Surrogate-model predictions

{"formula": "bulk 2H-WS2", "case": "C atom occupying a S site paired with Zn replacing a W atom", "xc": "ML-predicted HSE06", "complex binding energy with E_F at the conduction band's bottom [eV]": -1.03}
{"formula": "diamond-cubic Ge", "sg": "Fd-3m", "case": "beryllium interstitial beside a sulfur atom occupying a germanium site", "xc": "surrogate HSE06", "defect-pair binding energy for S_Ge(0) + Be_i(0) → S_Ge–Be_i(0) [eV]": 1.43}
{"formula": "β-Si3N4", "case": "extra Cr atom between lattice sites adjacent to O substituting for N", "xc": "ML-HSE06", "charge-conserving binding energy for O_N(+1) + Cr_i(+1) → O_N–Cr_i(+2) [eV]": -0.52}
{"formula": "α-quartz SiO2", "sg": "P3221", "case": "interstitial Cu next to interstitial K", "xc": "surrogate HSE06", "complex binding energy for total charge +2 [eV]": -0.91}
{"formula": "wurtzite AlN", "case": "O at an interstitial site directly beside a single Co interstitial", "xc": "surrogate HSE06", "neutral-state association energy [eV]": 3.01}
{"formula": "ZB GaAs", "case": "complex of N on the As site and substitutional Ti on the Ga sublattice", "xc": "estimated HSE06", "binding energy (positive if they attract) (between neutral defects) [eV]": 0.32}
{"formula": "bixbyite In2O3", "sg": "Ia-3", "case": "Nb on the In sublattice as a nearest neighbour of a single W atom replacing In", "xc": "ML-estimated HSE06", "binding energy associated with Nb_In(+2) + W_In(+3) + e⁻ → Nb_In–W_In(+4) [eV]": -1.12}
{"formula": "cubic Y2O3", "sg": "Ia-3", "case": "Te substituting for O next to Zr on the Y site", "xc": "estimated HSE06", "binding energy (positive if they attract) (Te_O(0) + Zr_Y(-1) → Te_O–Zr_Y(-1)) [eV]": 1.11}
{"formula": "B4 ZnO", "case": "complex of a single Ca atom replacing Zn and Cd at a site normally held by Zn at nearest-neighbour separation", "xc": "estimated HSE06", "binding energy for all-neutral constituents [eV]": 0.01}
{"formula": "hexagonal BN", "case": "Cu on B's site next to Si on B's site", "xc": "ML-predicted HSE06", "binding energy (positive if they attract) (Cu_B(-2) + Si_B(+1) → Cu_B–Si_B(-1)) [eV]": 2.23}
{"formula": "3C-SiC", "case": "In_C-Ni_Si complex", "xc": "ML-estimated HSE06", "charge-neutral pair binding energy [eV]": 2.13}
{"formula": "wurtzite GaN", "sg": "P63mc", "case": "Cl_i-H_i pair", "xc": "ML-predicted HSE06", "binding energy (Fermi level at mid-gap) [eV]": 0.06}
{"formula": "fluorite CaF2", "case": "P_Ca substitutional defect in the first coordination shell of a vacant F site", "xc": "estimated HSE06", "binding energy for P_Ca(-1) + v_F(0) → P_Ca–v_F(-1) [eV]": 1.65}
{"formula": "cubic diamond (C)", "case": "one N atom in place of a host C atom immediately neighbouring an extra Cu atom between lattice sites", "xc": "ML-predicted HSE06", "energy released by the reaction N_C(0) + Cu_i(0) → N_C–Cu_i(0) [eV]": 3.09}
{"formula": "Si2N2O", "sg": "Cmc21", "case": "V_Si-H_i complex", "xc": "ML-predicted HSE06", "binding energy for all-neutral constituents [eV]": 4.95}
{"formula": "romarchite (SnO)", "case": "complex formed by Sn-site Y and an interstitial vanadium atom", "xc": "ML-estimated HSE06", "binding energy (positive if they attract) (Fermi level at the valence band's top) [eV]": -0.59}